A fitted model's guesses for materials that may not exist (not calculations).

ML-r2SCAN gives the titanium digermanide/gallium antimonide (100) contact a specific interfacial energy of 1.08 J/m^2.
ML-r2SCAN gives La₄UCoAgIr₃ [R3] a modulus of rigidity (G) of 21.5 GPa.
ML-r²SCAN+rVV10 with HSE06 band edges gives platinum (111) on yttrium orthoaluminate (010) (orthorhombic perovskite type) an n-type Schottky barrier of 4.62 eV.
an ML model of a dielectric-dependent hybrid+SOC gives β-(AlₓGa₁₋ₓ)₂O₃ (x = 0.375)/β-(InₓGa₁₋ₓ)₂O₃ (x = 0.125), coherently strained to (010)-oriented β-In₀.₂₅Ga₁.₇₅O₃ (remark: this method failed a lab check) an Ev(β-Al₀.₇₅Ga₁.₂₅O₃) - Ev(β-In₀.₂₅Ga₁.₇₅O₃) of 0.08 eV.
ML-r2SCAN predicts that Y₃O₂S [P-3m1] has a modulus of rigidity (G) of 64 GPa.
ML-r²SCAN and HSE06 gives Cu₂V₂O₇ [C2/c] an electronic part of the relative permittivity (εel) of 4.13.
ML-r²SCAN+rVV10 with HSE06 band edges predicts that Pm-3m AuZn(111) on P4/nbm BaAl2Te4(100) (remark: this method failed a lab check) has an n-type Schottky barrier of 0.44 eV.
ML-RPBE gives the (100) Zn₂VTi₅B₂ surface [P4/mbm] an energy of adsorption of CO (GGA-RPBE) of -2.89 eV.
ML-r²SCAN+rVV10 predicts that an I4/mmm hafnium dihydride (101)/Pmmn Cu₃Al (001) stack, coincidence cell 3 (remark: this method failed a lab check) has an interface separation energy of 2.45 J/m^2.
ML-r²SCAN+rVV10 with HSE06 band edges predicts that C2/c Y2GeO5(110) on P-1 HfZrO4(110) [baddeleyite (110)] has an Ev(Y₂GeO₅) - Ev(HfZrO₄) of -0.38 eV.
ML-r2SCAN predicts that a neutral Se vacancy in Mn2GeSe4 [Pnma] (Se-rich) has a formation energy of 1.67 eV.
ML-HSE06+SOC predicts that Si₁₋ₓSnₓ (x = 0.09375)/Si₁₋ₓGeₓ (x = 0.125), coherently strained to (110)-oriented Si (remark: this method failed a lab check) has an Ev(Si₀.₉₀₆₂₅Sn₀.₀₉₃₇₅) - Ev(Si₀.₈₇₅Ge₀.₁₂₅) of 0.28 eV.
ML-r2SCAN predicts that Ta₃RuAl₅Co₃ [P3m1] has a formation enthalpy of -0.44 eV atom⁻¹.
ML-r2SCAN gives the (0001) surface of Sr3MgGe2O8 [P-3m1] an IP of 4.98 eV.
ML-r2SCAN gives the Ga_Ir + Ir_Ga antisite pair in IrGaGe [R-3m] (charge: 0) a site-exchange energy for two neighboring atoms of 1.40 eV.
ML-r²SCAN+U+rVV10 predicts that CrV₂O₆ [P-1] has an estimated electronic band gap of 1.24 eV.
ML-r2SCAN predicts that Ni₆RuZn [Fm-3m] has a modulus of rigidity (G) of 99 GPa.
ML-r²SCAN+rVV10 predicts that In₂BiAsSe₃ [Cm] has an effective mass of holes of 0.58 m_0.
ML-r2SCAN gives Ru₃Ga [P6₃/mmc] a K0 of 254 GPa.
ML-r2SCAN predicts that La₂TiCoCuH₂O₉ [P2₁/c] (remark: without LO-TO splitting) has an ω_max(Γ) of 3411 1/cm.
ML-r2SCAN gives the (10-12) FeTiSnO₆ surface [P-31c] a vacuum work function of 6.64 eV.
ML-r2SCAN gives Si₃₉C₄₁ [I-4] a K0 of 230 GPa.
ML-r2SCAN gives the (021) Cu₂AlSe₃ surface [Cc] a vacuum work function of 5.62 eV.
ML-r2SCAN gives ScTi₃₁C₃₂ [Cm] a modulus of rigidity (G) of 184 GPa.
ML-r²SCAN with HSE06 band edges gives the ScNi₂Ga/gallium nitride (000-1) contact (remark: this method failed a lab check) an n-type Schottky barrier of 0.38 eV.
ML-r²SCAN with hybrid band edges gives the amorphous B₀.₇In₀.₃O₁.₅/silicon interface (remark: a learned potential made the glass; this method failed a lab check) an Ec(B₀.₇In₀.₃O₁.₅) - Ec(Si) of 0.69 eV.
ML-r²SCAN+rVV10 with HSE06 band edges predicts that P-6m2 tungsten carbide (10-10) on Fm-3m lead selenide (100), coincidence cell 2 (remark: this method failed a lab check) has an n-type Schottky barrier of 0.21 eV.
ML-r²SCAN+rVV10 predicts that CaBe₂As₂ [P-3m1] has a direction-averaged phonon thermal conductivity of the isotopically pure crystal at room temperature from the Boltzmann transport equation with r2SCAN of 26.9 W/m-K.
ML-r2SCAN gives Pt₂AuSn₆ [P-31m] a formation enthalpy of -0.27 eV atom⁻¹.
ML-r²SCAN+rVV10 with HSE06 band edges predicts that I4/mmm diplatinum silicide (100) on P-42₁m barium trisulfide (001) (remark: this method failed a lab check) has an n-type Schottky barrier of 0.95 eV.
ML-r²SCAN+rVV10 gives monolayer InSe on TiN(100) a Wad (unrelaxed) of 0.60 J/m^2.
ML-r2SCAN predicts that PdVTe₂ [P3m1] has a modulus of rigidity (G) of 17.9 GPa.